Estimates, from a fitted model

For each compound: ML-estimated band-gap energy [eV]; ML-estimated volume per atom [Å³]
strontium thioaluminate (SrAl2S4) 4.96 23.3
Mo2Sr2O7 1.80 13.87
ZnCs2Ge2Se6 2.21 31.3
Sn0.85Co0.15I2 2.09 37.9
BaS0.99Se0.01 3.79 32.6
Ag0.8Na0.2CrO2 2.39 11.50
Sc0.1Ga0.9N 3.46 11.80
Dy3Cd2I13 3.15 40.1
ZnNa2Si2Se6 2.96 25.3
Bi3NdLi4S8 1.10 21.8
Cd0.1In0.96Te0.04As0.9 0.50 28.2
PtMnBa3O6 1.89 15.57
cubic Fe2.7645Ga0.0855O4 [#227] 1.96 10.35
Mo3V2Na2O12 1.45 13.38
Mo3Mg9C4Se2N16 2.61 14.11
FeSnTe3 0.35 28.4
cubic InP0.9Sb0.1 [#216] 1.12 26.1
Rb2SnBr5.47I0.53 2.28 35.4
Al0.6Er1.4S3 3.03 22.1
NaInS1.49Se0.51 2.85 22.1
Co2Ca3Se6 0.93 23.3
RbBaPtSe4 1.26 29.8
In1.29Sb0.71Te0.3 0.23 31.1
HgLa2O4 3.28 17.18